Estimated by a model fitted to DFT

When Pm-3m ScAl₃(100) on top of P6₃/mmc RhTe(10-10) is calculated with surrogate r2SCAN+rVV10, the separation work is 1.93 J m-2.
We ran surrogate r2SCAN+rVV10 on C2/m TaSb2(10-1) on Fm-3m Ir(100) and found that its separation work is 3.33 J m-2.
We ran surrogate r2SCAN+rVV10 on Fd-3m YIr₂(111) on top of P-3m1 HfS₂(0001) (remark: this method failed a lab check: work of separation) and found that its separation work is 1.86 J m-2.
We ran surrogate r2SCAN+rVV10 on Pnma IrSi(101) on top of P4₁2₁2 SiO₂(101) (remark: this method failed a lab check: work of separation) and found that its separation work is 2.41 J m-2.